# Output of a DFT surrogate for known or invented materials

crystal & symmetry & method & ΔE$_f$ [eV per atom] \\
\hline
Ge$_8$RuS$_8$ & Fmmm & ML-DFT-r2SCAN & -0.2 \\
Sc6Mg2As & Pmm2 & ML-DFT-r2SCAN & -0.3 \\
Pd$_8$Ni$_{21}$Cr$_{24}$Mn$_3$ & P$\bar{3}$m1 & ML-DFT-r2SCAN & 0.0 \\
Pd$_3$ScGe$_2$ & C2/m & ML-DFT-r2SCAN & -0.7 \\